Approximate values from a learned model for possibly hypothetical materials

Task: estimate the ML-r²SCAN+rVV10 result for amorphous aluminum phosphorus zinc lanthanum oxide (P/(Al+P+Zn+La) = 0.29, Zn/(Al+P+Zn+La) = 0.21, La/(Al+P+Zn+La) = 0.07) (remark: a learned potential made the glass).
Answer: energy of formation ΔE_f -2.80 eV/atom

Q: What does ML-r²SCAN+U on a learned potential's paths give for O migration by the vacancy mechanism in C8H6O5Pb (P21/c) (charge: -2, path: the easiest)?
A: The migration energy is 0.95 eV.

Task: estimate the ML-r2SCAN result for Ir3CuBe4 (Im-3m).
Answer: estimated band gap 0.00 eV

Task: estimate the ML-r2SCAN result for Si2O5H2 (C2).
Answer: G-modulus 23.5 GPa

Q: What does ML-r²SCAN+rVV10 give for Ta(110) on La-ended La2SiO5(010) (X1 oxyorthosilicate structure) (remark: this method failed a lab check)?
A: The separation work is 1.49 J/m2.

Q: What does ML-r²SCAN+U, with HSE06's ε∞ give for ZnNiO3 (Pnma)?
A: The total (electronic + ionic) dielectric constant is 21.3.

Task: estimate the ML-r²SCAN with hybrid band edges result for Ge covered by Al0.5Sc0.5O1.09N0.27 (remark: a learned potential made the glass; this method failed a lab check).
Answer: ΔE_c (Al0.5Sc0.5O1.09N0.27 relative to Ge) 2.44 eV

Q: What does ML-r2SCAN give for ZrSc4C5 (I4/mmm)?
A: The bulk modulus K is 168 GPa.

Task: estimate the ML-r²SCAN+rVV10 with HSE06 band edges result for PbWO4(101) with a Mg(0001) overlayer.
Answer: n-SBH 1.07 eV

Q: What does ML-r2SCAN give for Hf3YBN3 (Pm-3m)?
A: The G-modulus is 168 GPa.

Task: estimate the ML-HSE06 result for amorphous Sr60Si33Y7 oxynitride with 20% N (remark: a learned potential made the glass).
Answer: estimated electronic band gap taking tail states into account 3.45 eV

Task: estimate the ML-r²SCAN+rVV10 result for the ZrSiTe/monolayer ZrS3 contact.
Answer: work per unit area to rigidly separate the interface 0.28 J/m2